Calculated results with some random noise added

Crystal & Symmetry & System & Method & Remark & Result \\
\hline
Al2O3 & R-3c & Ag migration by the interstitial mechanism, corundum, charge +2, unpaired electrons: 1 & approximate r2SCAN & - & barrier to long-range migration in three dimensions 2.47 eV \\
hexagonal BN & P63/mmc & interstitial silicon diffusion, +2 charge state & approximate r2SCAN & - & (0 0 1) in-plane migration barrier 0.12 eV \\
AlAs & F-43m & Ge migration by the interstitial mechanism, zinc-blende, charge 0 & approximate HSE06 & - & barrier to long-range migration in three dimensions 0.01 eV \\
α-quartz GeO2 & P3121 & interstitial molybdenum diffusion, +2 charge state, unpaired electrons: 2 & approximate r2SCAN & - & E_mig along [0 0 1] 1.56 eV \\
rock salt CTa & Fm-3m & migration of the Ni_Ta–Vac_Ta pair & approximate r2SCAN & - & barrier to long-range migration in three dimensions 4.12 eV \\
GaN & P63mc & Zr migration by the interstitial mechanism, wurtzite, charge +4 & approximate r2SCAN & In r2SCAN a form with the displaced host atom further from the guest, or the host further rearranged, lies up to 0.2 eV below the lowest compact form & (0 0 1) in-plane migration barrier 0.9 eV \\
wurtzite AlN & P63mc & interstitial manganese diffusion, +2 charge state, unpaired electrons: 5 & approximate r2SCAN & - & (0 0 1) in-plane migration barrier 0.76 eV \\
bcc W & Im-3m & interstitial nitrogen diffusion & approximate r2SCAN & - & barrier to long-range migration in three dimensions 0.77 eV \\
zinc blende InP & F-43m & interstitial palladium diffusion, neutral & approximate HSE06 & - & barrier to long-range migration in three dimensions 0.63 eV \\
wurtzite OZn & P63mc & migration of the Cu_Zn–Vac_Zn pair, -2 charge state, unpaired electrons: 1 & approximate r2SCAN & - & (0 0 1) in-plane migration barrier 1.44 eV \\
hexagonal La2O3 & P-3m1 & interstitial germanium diffusion, +4 charge state & approximate r2SCAN & The lowest form's or the saddle's largest moves, in the smaller cell and then in HSE06, add up to over 0.8 Å, so HSE06's value is less sure & (0 0 1) in-plane migration barrier 1.88 eV \\
ZnSe & F-43m & Cl migration by the vacancy mechanism, zinc-blende, on Se's site, paired with a vacancy of Se, charge +3 & approximate r2SCAN & The guest and the vacancy have formal charges of one sign, so they may repel, and be kept together only by the definition & barrier to long-range migration in three dimensions 1.42 eV \\